Surrogate-model predictions for real and hypothetical materials (not calculations):

Compound, Space group, Method, Universal anisotropy index
Co3PtZr2, R-3m, ML-r²SCAN, 0.280
Ag3La6Mo2Si12, C2/c, ML-r²SCAN, 0.172
TiCdCo4Cu3O13, Im-3, ML-r2SCAN+U, 0.046
LiTi3Zn12Cu3As4Ir, R3m, ML-r²SCAN, 0.49
Pd2Au5Mn, I4/mmm, ML-r²SCAN, 0.93
Rh2S2Sn7, Imm2, ML-r²SCAN, 0.61
C2GaSc4Sn, P-6m2, ML-r²SCAN, 0.060
Fe2PdSr2, Immm, ML-r²SCAN, 0.80
AgScZn4, P6/mmm, ML-r²SCAN, 0.63
Fe2NPd6, Fm-3m, ML-r²SCAN, 0.42
Cu3Ir5Pt6SrY4, R-3m, ML-r²SCAN, 0.40
CoHf4(PO4)6, Fddd, ML-r2SCAN+U, 0.85